Estimates for ideal, clean interfaces

| Compound | Method | Remark | Work of separation [J/m²] |
|---|---|---|---|
| Cmcm LaRh(010) on Pm-3m MgAu(100) | ML-estimated r2SCAN+rVV10 | - | 2.09 |
| P-3m1 La2O2S (01-11)/P-3m1 BaMg2Bi2 (10-11) interface | ML-estimated r2SCAN+rVV10 | - | 0.68 |
| film of La (111) on O-terminated PdCoO2 (0001) | ML-estimated r2SCAN+rVV10 | this method has passed no lab check, and failed one on pairs that react | 5.15 |
| I4/mcm Fe2B (001)/I4/m Nb5Te4 (110) interface | ML-estimated r2SCAN+rVV10 | - | 2 |
| R-3m RbLuSe2 (10-14)/Fm-3m GeTe (110) interface | ML-estimated r2SCAN+rVV10 | - | 0.47 |
| P6_3/mmc Ta4AlC3 (0001)/Pm-3m ScPt3 (111) interface | ML-estimated r2SCAN+rVV10 | - | 4.92 |
| I-43d Y2C3 (100)/Pm-3m TbHg (100) interface | ML-estimated r2SCAN+rVV10 | - | 2.84 |
| R-3m RbLaS2 (10-14)/Pnma MgB4 (101) interface | ML-estimated r2SCAN+rVV10 | - | 1.34 |
| P6/mmm ScB2 (11-20)/I4/mmm Ca4Bi2O (001) interface | ML-estimated r2SCAN+rVV10 | this method failed a lab check: work of separation | 1.21 |
| Fm-3m Pd(111) on I4/mcm Ta2Si(101) | ML-estimated r2SCAN+rVV10 | - | 4.81 |
| Fm-3m NaBr (110)/F-43m BeTe (110) interface | ML-estimated r2SCAN+rVV10 | - | 0.58 |
| Fm-3m Ir (100)/F-43m NdPdBi (110) interface | ML-estimated r2SCAN+rVV10 | this method failed a lab check: work of separation | 3.48 |
| Sr(001) on Si3N4(10−10) (α-silicon nitride structure) | ML-estimated r2SCAN+rVV10 | this method failed its lab check | 2.03 |
| I-42d CuAlS2 (110)/P4_2/nmc HfO2 (001) interface | ML-estimated r2SCAN+rVV10 | - | 1.27 |
| P-6m2 WC (10-10)/P6_3/mmc Li3As (10-11) interface | ML-estimated r2SCAN+rVV10 | this method failed a lab check: work of separation | 1.45 |
| P-3m1 Sb2Te(0001) on F-43m BN(100) | ML-estimated r2SCAN+rVV10 | this method failed a lab check: work of separation | 0.59 |
| Cmcm ZrSi2 (001)/Pnma MoGe2 (001) interface | ML-estimated r2SCAN+rVV10 | - | 3.05 |
| Fm-3m CaO(100) on Fd-3m La2Sn2O7(100) | ML-estimated r2SCAN+rVV10 | - | 1.21 |
| P6_3/mmc Ti3AlC2 (0001)/Fm-3m Pd (111) interface | ML-estimated r2SCAN+rVV10 | - | 5.57 |
| I-42d ZnSnAs2 (101)/P6_3/mmc MoSe2 (0001) interface | ML-estimated r2SCAN+rVV10 | - | 0.25 |
| Pm-3m TmIn3 (100)/Fm-3m Rh (111) interface | ML-estimated r2SCAN+rVV10 | - | 3.71 |
| I4/mcm Hf2Si (211)/Fm-3m Au (100) interface | ML-estimated r2SCAN+rVV10 | - | 3.58 |
| Imma BaAg2 (011)/P-4m2 CdZnTe2 (100) [zincblende (110)] interface | ML-estimated r2SCAN+rVV10 | this method failed a lab check: work of separation | 0.82 |
| P42/nmc ZrO2(001) on Fm-3m SrF2(111) | ML-estimated r2SCAN+rVV10 | - | 1.22 |
| P63/mmc Ti2AlN(0001) on Im-3m Ir3Ge7(110) | ML-estimated r2SCAN+rVV10 | - | 4.3 |
| Fm-3m NbN(100) on Pm-3m Na3OCl(100) | ML-estimated r2SCAN+rVV10 | this method failed a lab check: work of separation | 1.84 |
| P42/mnm MoO2(101) on R-3m Bi(01-12) | ML-estimated r2SCAN+rVV10 | - | 0.89 |
| Fm-3m NaF(100) on I41/a CaZnF4(001) | ML-estimated r2SCAN+rVV10 | - | 0.56 |
| Pm-3m ZrIr3 (111)/P6_3/mmc Nb4AlC3 (0001) interface | ML-estimated r2SCAN+rVV10 | - | 5.33 |
| Pm-3m TaIr3 (100)/Fm-3m Ag (111) interface | ML-estimated r2SCAN+rVV10 | - | 3.4 |
| I-4 Ti3Ge (110)/P2_1 Te2O5 (001) interface | ML-estimated r2SCAN+rVV10 | this method failed a lab check: work of separation | 3.42 |
| C2/m NbAs2 (20-1)/Ccce AuSn4 (010) interface | ML-estimated r2SCAN+rVV10 | - | 1.04 |